Rough figures, taken from calculations and perturbed at random

monoclinic ZrO2 (P21/c), Ge on Zr's site next to Y on Zr's site by approximate HSE06 -> pair binding energy (> 0 is attractive) for (Ge_Zr-Y_Zr)^{×} formed from Ge_Zr^{•} + Y_Zr′ 0.71 eV
wurtzite GaN (P63mc), Mg on Ga's site next to interstitial Li by approximate HSE06 -> pair binding energy (> 0 is attractive) for EF at midgap 0.43 eV
2H-MoS2 (No. 194), F_S–Se_S center by approximate HSE06 (remark: F_S–Se_S(0) has its parts in two layers) -> charge-state transition level (+/0) referenced to the VBM 0.28 eV
zinc-blende SiGe (No. 216), B_Si–O_i center, atomically ordered alloy by approximate HSE06 (remark: B_Si(-1) can rearrange into a lower defect) -> pair binding energy (> 0 is attractive) for (B_Si-O_i)′ formed from B_Si′ + O_i^{×} 0.01 eV